Estimates, from a fitted model

# ML-estimated highest zone-centre phonon frequency [meV]; ML-estimated formation enthalpy per atom [eV/atom]; ML-estimated incompressibility [gigapascals]; ML-estimated Debye temperature [K]
Cu₃SbTe₃, 24.0 -0.14 35.3 162
CuSi₂O₅, 141 -2.6 72 493
Pd₂AgK, 25.9 -0.08 68 212
K2PdBr6, 32.0 -1.1 16.2 142
YZn₁.₀₀₂In₀.₆₆₈, 23.1 -0.54 67 291
K3LiZnO11, 126 -1.0 34.2 317
Na₂CoMo₂O₈, 113 -2.0 54 351
ZnP2O4 (P42/mbc), 132 -2.0 41.4 344
KTl₀.₈₂₈Cs₀.₀₇₂Cl₃ (Fm3̄m, #225), 35.6 -1.5 15.6 143
TiW₂O₈ (P2₁3, #198), 130 -2.5 82 338
Bi₃WBr₃O₆, 93.6 -1.5 46.6 198
Rb₂GeI₆, 25.0 -0.9 12.1 107
Tb₀.₇₅Dy₀.₂₅ScO₃, 84.9 -3.9 179 520
Si₀.₈Al₀.₂O₁.₉₇₂H₀.₀₁₆, 157 -3.2 70 581
Mg6SiO8, 89.7 -3.1 156 854
CuCsS₅, 62.3 -0.45 16.7 190